Machine-learning estimates, not calculations

## CaTi2O4(021)/ZrB2(0001) junction
ML-r2SCAN+rVV10 results
work of separation: 3.9 J/m²

## Au(111)/CaNb2O6(100) junction
ML-r2SCAN+rVV10 results
remark: this method failed a lab check: work of separation
work of separation: 0.6 J/m²

## NiTe2(0001)/ZnO(0001)B junction
ML-r2SCAN+rVV10 results
remark: this method failed a lab check: work of separation
work of separation: 0.7 J/m²

## Rh(111)/Cu2CdGeTe4(103) junction
ML-r2SCAN+rVV10 results
remark: this method failed a lab check: work of separation
work of separation: 2.3 J/m²

## NbAs(103)/PtCoO2(01-12) junction
ML-r2SCAN+rVV10 results
work of separation: 1.7 J/m²

## CaSe(100)/RbPrSe2(10-11) junction
ML-r2SCAN+rVV10 results
work of separation: 0.3 J/m²

## cubic ZrO2(110)/Pr2O2S(0001) junction
ML-r2SCAN+rVV10 results
work of separation: 1.6 J/m²

## fcc Co(111)/GaP(111)B junction
ML-r2SCAN+rVV10 results
remark: this method failed a lab check: work of separation
work of separation: 2.9 J/m²

## CoSi2(111)/Ca2Si(001) junction
ML-r2SCAN+rVV10 results
remark: this method failed a lab check: work of separation
work of separation: 1.8 J/m²

## NiAs(10-10)/ZnO(11-20) junction
ML-r2SCAN+rVV10 results
remark: this method failed a lab check: work of separation
work of separation: 0.7 J/m²

## P4/nmm LaCuOS(001) on P-4m2 AlInAs2(100) [zincblende (110)]
ML-r2SCAN+rVV10 results
work of separation: 1.2 J/m²

## I4/mmm TiAl3(112) on Pnma Sr2Ge(001)
ML-r2SCAN+rVV10 results
remark: this method failed a lab check: work of separation
work of separation: 1.3 J/m²

## Mg(10-10)/Cu2CdSiSe4(010) junction
ML-r2SCAN+rVV10 results
remark: this method failed a lab check: work of separation
work of separation: 0.7 J/m²

## TaS3(10-1)/Cs2PbCl6(110) junction
ML-r2SCAN+rVV10 results
remark: this method failed a lab check: work of separation
work of separation: 0.2 J/m²

## HoMg(100)/YZn(100) junction
ML-r2SCAN+rVV10 results
work of separation: 2.4 J/m²

## Fm-3m TiN(100) on I4/mcm RbN3(001)
ML-r2SCAN+rVV10 results
remark: this method failed a lab check: work of separation
work of separation: 0.6 J/m²

## hexagonal NbN(10-12)/Co2FeAl(100) junction
ML-r2SCAN+rVV10 results
work of separation: 4.7 J/m²

## Na(110)/CoSi(110) junction
ML-r2SCAN+rVV10 results
work of separation: 1.5 J/m²

## ErMg(100)/VRh3(100) junction
ML-r2SCAN+rVV10 results
work of separation: 4.3 J/m²

## SrSn(010)/CoSi2(110) junction
ML-r2SCAN+rVV10 results
work of separation: 1.6 J/m²

## TiTe2(0001)/FePd(001) junction
ML-r2SCAN+rVV10 results
work of separation: 1.9 J/m²

## HgIn(10-14)/V3B2(100) junction
ML-r2SCAN+rVV10 results
work of separation: 2.7 J/m²

## TaTe4(100)/PtO2(010) junction
ML-r2SCAN+rVV10 results
remark: this method failed a lab check: work of separation
work of separation: 1 J/m²

## TbHg(110)/Sc4C3(110) junction
ML-r2SCAN+rVV10 results
remark: this method failed a lab check: work of separation
work of separation: 2.5 J/m²

## I41md NbP(001) on P-31m CdAs2O6(10-10)
ML-r2SCAN+rVV10 results
remark: this method failed a lab check: work of separation
work of separation: 4.4 J/m²

## Cu2ZnSnS4(001)/SrTiN2(001) junction
ML-r2SCAN+rVV10 results
work of separation: 1.4 J/m²

## PdHg(101)/tetragonal YSi2(103) junction
ML-r2SCAN+rVV10 results
work of separation: 2.1 J/m²

## I4/mmm Li2CN2(101) on P4/nmm CaHCl(001)
ML-r2SCAN+rVV10 results
work of separation: 0.2 J/m²

## Pm-3m NbO(100) on I-4 Zr3Te(110)
ML-r2SCAN+rVV10 results
work of separation: 3.4 J/m²

## Ba2ZrO4(001)/InGaO3(11-20) junction
ML-r2SCAN+rVV10 results
work of separation: 1.9 J/m²

## WB2(10-12)/CsF(100) junction
ML-r2SCAN+rVV10 results
remark: this method failed a lab check: work of separation
work of separation: 0.7 J/m²

## Cu3Sn(100)/SrTl(111) junction
ML-r2SCAN+rVV10 results
work of separation: 1.7 J/m²